Estimates, from a fitted model

compound | ML-estimated heat of formation [eV per atom]
EuSi: -0.72
SSr₅O₈: -2.93
Zn₂(BO₃)(OH)·H₂O: -1.70
CaCd(CO3)2: -2.03
AgPSO₆: -1.64
WLi₃N₃ (Cc, monoclinic): -0.75
Na4Ti2Ge3O12 (R-3): -2.43
Sc2Ag6H6Se4O17: -1.20
CuLiN: -0.17
Rh₄C₃: 0.08
RbCu: 0.15
Er₀.₉₄Mn₁.₀₆O₃: -3.01
P5O9: -2.13
Ti3ZrZn3F22: -3.36
V2.9Fe0.1S4: -1.14
B2 AgLu: -0.28